Rough figures, taken from calculations and perturbed at random

approximate HSE06 predicts that substitutional S on the O site adjacent to Si substituting for Hf in monoclinic HfO2 (remark: a level of S_O–Si_Hf may be missing) has a fixed-charge binding energy for S_O(0) + Si_Hf(0) → S_O–Si_Hf(0) of 2.12 eV.